Estimated by a model fitted to DFT

{"formula": "TiAl(101) on B-ended VB2(0001) (aluminium diboride structure)", "xc": "estimated r²SCAN+rVV10", "remark": "this method has passed no lab check, and failed one on pairs that react", "work of separation (WoS) [J/m2]": 4.87}
{"formula": "NbIr₃ (100) (Pm3̄m) deposited on Pd₂₀Te₇ (112̄0) (R3̄)", "xc": "estimated r²SCAN+rVV10", "work of interfacial separation [J/m2]": 4.09}
{"formula": "Ag (001) on N-terminated MoN (112̄0) (δ-MoN structure)", "xc": "estimated r²SCAN+rVV10", "remark": "this method has passed no lab check, and failed one on pairs that react", "work of separation (WoS) [J/m2]": 1.15}
{"formula": "AuSn₄ (001) (Ccce) deposited on MgF₂ (110) (P4₂/mnm)", "xc": "estimated r²SCAN+rVV10", "remark": "this method failed a lab check: work of separation", "work of interfacial separation [J/m2]": 0.34}